Machine-learning estimates, not calculations

compound, symmetry, system, functional, remark, result
monoclinic zirconia, -, vacant O site next to Li on the Zr site, ML-hybrid DFT (HSE06), shallow levels aren't counted, (-/2-) charge transition level above the VBM 4.64 eV
c-boron arsenide, -, O on the As site next to Na on the B site, estimated hybrid DFT (HSE06), shallow levels aren't counted, (0/-) charge transition level above the VBM 0.62 eV
cadmium telluride, -, Zr on the Cd site next to Cl on the Te site, surrogate hybrid DFT (HSE06), shallow levels aren't counted, (3+/+) charge transition level above the VBM 0.92 eV
boron nitride, F-43m, interstitial Cr atom next to a vacant B site, ML-predicted hybrid DFT (HSE06), shallow levels aren't counted, (0/-) charge transition level above the VBM 2.67 eV
monoclinic hafnium oxide, -, interstitial Be atom next to Ti on the Hf site, surrogate hybrid DFT (HSE06), shallow levels aren't counted, (2+/+) charge transition level above the VBM 3.01 eV
MgO, Fm-3m, Be on Mg's site next to a vacancy of O, surrogate hybrid DFT (HSE06), shallow levels aren't counted, (+/0) charge transition level above the VBM 4.09 eV
cuprous oxide, Pn-3m, S on the O site next to N on the O site, ML-estimated hybrid DFT (HSE06), shallow levels aren't counted, (2+/+) charge transition level above the VBM 0.16 eV
cubic yttrium oxide, Ia-3, O-on-Y antisite defect next to As on the O site, surrogate hybrid DFT (HSE06), shallow levels aren't counted, (2+/+) charge transition level above the VBM 2.61 eV
α-tin monoxide, P4/nmm, interstitial Cr atom next to an interstitial C atom, ML-hybrid DFT (HSE06), shallow levels aren't counted, (2+/+) charge transition level above the VBM 0.43 eV
bixbyite indium oxide, Ia-3, Hf on the In site next to As on the O site, ML-estimated hybrid DFT (HSE06), shallow levels aren't counted, (6+/4+) charge transition level above the VBM 0.96 eV
IGZO, P2/m, "Na on the In site next to Ag on the Zn site, ordered alloy", ML-hybrid DFT (HSE06), shallow levels aren't counted, (2-/3-) charge transition level above the VBM 1.8 eV
gallium nitride, -, interstitial Cl atom next to Fe on the Ga site, ML-predicted hybrid DFT (HSE06), shallow levels aren't counted, (+/0) charge transition level above the VBM 1.76 eV